# Estimates from a network trained on simulations for real and hypothetical materials (not first-principles results)

We ran ML-r²SCAN with HSE06's shift on Se-Sb-Si glass (38 at.% Sb and 18 at.% Si, balance Se) (remark: a learned potential made the glass; this method failed a lab check) and found that its estimated Tauc gap is 0.88 eV.

When niobium silicon titanium oxide glass (Si/(Nb+Si+Ti) = 0.29, Ti/(Nb+Si+Ti) = 0.02) is calculated with ML-r²SCAN with HSE06's shift (remark: a learned potential made the glass; this method failed a lab check), the estimated Tauc gap is 4.34 eV.